Surrogate-model predictions

ZnS(0001)A [P6_3mc]/NaYS2(0001) [R-3m]; ML-r2SCAN+rVV10; work of separation 0.27 J/m²